Machine-learning estimates:

Within ML-r2SCAN, the AuV/a-HfO2 interface (remark: a learned potential made the glass) is found to have an unrelaxed work of separation of 1.92 J m⁻².